Within ML-r2SCAN, Tb3Al5Se12 (space group P21/m) is found to have a CBM effective mass of 1.08 mₑ.
Within ML-r2SCAN, amorphous Hf44Cu26Na17La13 oxide (remark: a learned potential made the glass) is found to have a static dielectric constant of 17.4.
Within ML-r2SCAN+rVV10 with HSE06 band edges, P2/c MgWO4(110) on Fm-3m Mg2Ge(111) is found to have a VBO (film relative to the substrate) of -4.72 eV.
Within ML-r2SCAN with HSE06 band edges, a Hf interstitial in triclinic Hf9Ti6Ru5O40 (space group P-1, No. 2) (growth conditions giving the lowest defect formation energy) (remark: further charges may be stable) is found to have a defect formation energy with E_F halfway between the VBM and CBM of 2.93 eV.
Within ML-r2SCAN, the (010) facet of triclinic Ca6GdMgGe4Pd12 (space group P1, No. 1) is found to have an electron work function of 3.36 eV.
triclinic Ca2Mg3ZnCr6O24 (space group P-1, No. 2) was studied in ML-HSE06, where its predicted band gap equals 3.79 eV.
Within ML-r2SCAN, monoclinic LaRh3O6 (space group C2/m, No. 12) (remark: without LO-TO splitting) is found to have a highest phonon wavenumber at q = 0 (without LO–TO splitting) of 597 cm-1.
Within ML-r2SCAN+rVV10, amorphous Zr0.59Hf0.3La0.11O1.945 (remark: a learned potential made the glass) is found to have an energy of formation of -3.71 eV atom⁻¹.
Within ML-r2SCAN, the (110) facet of cubic BaCaMgAl (space group F-43m, No. 216) is found to have a surface energy per unit area of 0.55 J m-2.
cubic HgCo2Se4 (space group Fd-3m, No. 227) was studied in ML-r2SCAN, where its predicted band gap equals 0.32 eV.
ScAg on InGaP2(001) was studied in ML-r2SCAN, where its interface energy per unit area equals -1.29 J m-2.
Within ML-r2SCAN+U, monoclinic Rb13Si3NiPb3O20 (space group Cm, No. 8) is found to have a shear modulus of 17.0 GPa.
Within ML-r2SCAN+rVV10, monoclinic Y2Ti2GeO11 (space group Cm, No. 8) is found to have a formation energy per atom of -2.82 eV atom⁻¹.
monoclinic Cu6Sn5(100)/monoclinic La2SiO5(10-1) was studied in ML-r2SCAN+rVV10 with HSE06 band edges (remark: this method failed a lab check), where its electron injection barrier equals 2.70 eV.
monoclinic W9Se6S11 (space group C2/m, No. 12) was studied in ML-HSE06, on the structure from r2SCAN+rVV10, where its electronic contribution to the relative permittivity at the HSE06 level equals 10.7.
Mn in Cu at 500 K was studied in ML-r2SCAN, where its Gibbs energy of GB segregation equals -0.24 eV.
Within ML-r2SCAN+rVV10 with HSE06 band edges, B1 LaBi(100)/tetragonal AcOCl(001) (remark: this method failed a lab check) is found to have an electron injection barrier of 1.55 eV.
tetragonal AgZn2AlS4 (space group I-42m, No. 121) (at a temperature of 300 K) was studied in ML-r2SCAN, where its lattice thermal conductivity κ_l in the absence of isotopic disorder equals 4.4 W m⁻¹ K⁻¹.
Sn in dilute solid solution in Bi-II was studied in ML-r2SCAN+rVV10, where its enthalpy of dissolution of the solute from its elemental form equals 0.20 eV.
the TiN(001)/BN(0001) (layered boron nitride type) interface was studied in ML-r2SCAN+rVV10 (remark: this method failed a lab check), where its work of separation equals 0.42 J m-2.
monoclinic MgZn2Se3 (space group Cc, No. 9) was studied in ML-r2SCAN and r2SCAN+rVV10, where its static dielectric constant κ equals 8.3.
Within ML-r2SCAN, the (311) facet of cubic NbVCo2 (space group Fm-3m, No. 225) is found to have an electron work function of 3.89 eV.
Mg8Zn2Hg3As8P4 (space group I4/m) was studied in ML-r2SCAN, where its shear modulus equals 26.9 GPa.
Within ML-r2SCAN, triclinic Y6In6TeSe2S9 (space group P-1, No. 2) is found to have a static dielectric constant κ of 36.8.
Within ML-r2SCAN+rVV10, monolayer MoSSe (S side down) on TiN(110) is found to have an unrelaxed work of adhesion of 1.40 J m-2.
tetragonal ZrAlSe (space group P4/nmm, No. 129) was studied in ML-r2SCAN, where its formation energy per atom equals -1.03 eV atom⁻¹.
Within ML-r2SCAN, the (10-14) facet of rhombohedral Mo6Fe7 (space group R-3m, No. 166) is found to have an electron work function of 4.22 eV.
Within ML-r2SCAN+rVV10 and HSE06, monoclinic Ni(SCP)2 (space group C2/m, No. 12) is found to have a static dielectric constant κ of 7.7.
Li10Sb2SeS7Cl4 (space group Pmm2) was studied in ML-HSE06, where its predicted band gap equals 3.01 eV.
Within ML-r2SCAN+rVV10 with HSE06 band edges, 1L-PtTe2 on a TaSe2 electrode (remark: this method failed a lab check) is found to have an electron injection barrier of 0.98 eV.
Within ML-r2SCAN+rVV10, CuC2NH2Br in bilayer form (remark: this method failed a lab check) is found to have a work of separation of 0.269 J m-2.
cubic CaAu3Ga (space group Pa-3, No. 205) was studied in ML-PBEsol+SOC, where its bulk resistivity at room temperature equals 52 micro-ohm cm.